{"formula": "Sb2SiS5", "sg": "Pccn, #56", "xc": "ML-r2SCAN+rVV10", "formation energy [eV per atom]": -0.46}